compound; functional; unrelaxed work of separation W_sep [J m-2]
1L-SnS₂/Pt (110); ML-r2SCAN+rVV10; 2.15